Q: What does ML-r²SCAN give for a neutral Ba vacancy in Ba2Ni2As2O [Pca21] (Ba-rich)?
A: The defect formation energy is 4.47 eV.

Task: estimate the ML-r²SCAN result for a neutral Si vacancy in Hf8Si [I4/mmm] (Si-rich).
Answer: defect formation energy 2.88 eV

Q: What does ML-r2SCAN+rVV10 give for a neutral Pb vacancy defect in ZrPb2Se4 [Pbam] (at the Pb-rich extreme)?
A: The defect formation energy is 2.26 eV.

Q: What does ML-r²SCAN give for a neutral Zn vacancy in Y2Au3Zn [Fmmm] (Zn-rich)?
A: The defect formation energy is 1.06 eV.

Q: What does ML-r²SCAN give for a neutral Cu vacancy in KCu4AsTe4 [P21] (Cu-rich)?
A: The defect formation energy is 0.08 eV.

Task: estimate the ML-r2SCAN+U result for a neutral O vacancy in SmPO4 [I41/amd] (O-rich).
Answer: defect formation energy 5.44 eV

Task: estimate the ML-r²SCAN result for a neutral N vacancy defect in ScTa3N [Cmcm] (at the N-rich extreme).
Answer: defect formation energy 4.02 eV

Task: estimate the ML-r²SCAN result for a neutral S vacancy in SrCoOS [P63mc] (S-rich).
Answer: defect formation energy 4.33 eV

Q: What does ML-r²SCAN give for a neutral Zn vacancy defect in Zn3AsTe2 [Pbca] (at the Zn-rich extreme)?
A: The defect formation energy is 1.05 eV.

Q: What does ML-r²SCAN give for a neutral Pd vacancy defect in Pd17Si9 [Amm2] (at the Pd-rich extreme)?
A: The defect formation energy is 1.09 eV.

Q: What does ML-r2SCAN+rVV10 give for a neutral Se vacancy in PdSr2Se4 [P-62m] (Se-rich)?
A: The defect formation energy is 0.68 eV.

Task: estimate the ML-r²SCAN result for a neutral O vacancy defect in Cr2PO4F [C2/c] (at the O-rich extreme).
Answer: defect formation energy 4.65 eV